Estimated by a model fitted to DFT

With ML-r²SCAN+rVV10, we obtain for Ccce AuSn4(001) on I4/mmm Dy2O2Te(101) (remark: this method failed a lab check: work of separation) a work of separation W_sep of 0.77 J m⁻².
With ML-r²SCAN+rVV10, we obtain for the orthorhombic ditungsten carbide (111)/bcc niobium(110) interface a work of separation W_sep of 4.71 J m⁻².
With ML-r²SCAN+rVV10, we obtain for Fm-3m LaS(100) on Im-3m V(110) a work of separation W_sep of 2.12 J m⁻².
With ML-r²SCAN+rVV10, we obtain for the orthorhombic Gd₃GaO₆(110)/orthorhombic yttrium borate (100) interface a work of separation W_sep of 1.65 J m⁻².
With ML-r²SCAN+rVV10, we obtain for P21/c Pd7Se2(10-1) on P4/nmm ZrSiSe(001) a work of separation W_sep of 1.11 J m⁻².
Calculations on the interface between cobalt(0001) and barium tungstate (101) with ML-r²SCAN+rVV10 (remark: this method failed a lab check: a work of adhesion's change between two substrates) yield a work of separation W_sep of 0.55 J m⁻².
Calculations on Fm-3m Ir(100) on Fm-3m K2Te(111) with ML-r²SCAN+rVV10 (remark: this method failed a lab check: work of separation) yield a work of separation W_sep of 1.33 J m⁻².
Calculations on the cubic TiRu(100)/cubic niobium-tin(111) interface with ML-r²SCAN+rVV10 yield a work of separation W_sep of 4.38 J m⁻².
With ML-r²SCAN+rVV10, we obtain for the antifluorite dirhodium phosphide (100)/rhombohedral PdCoO₂(0001) interface a work of separation W_sep of 4.45 J m⁻².
Calculations on the hexagonal Hf₅Si₃(0001)/hexagonal Ru₇B₃(0001) interface with ML-r²SCAN+rVV10 yield a work of separation W_sep of 5.66 J m⁻².
Calculations on the L12 trinickel silicide (100)/rhombohedral RbLaO₂(10-14) interface with ML-r²SCAN+rVV10 (remark: this method failed a lab check: work of separation) yield a work of separation W_sep of 1.01 J m⁻².
Calculations on the α-SnWO₄(010)/trigonal zirconium disulfide (0001) interface with ML-r²SCAN+rVV10 yield a work of separation W_sep of 0.21 J m⁻².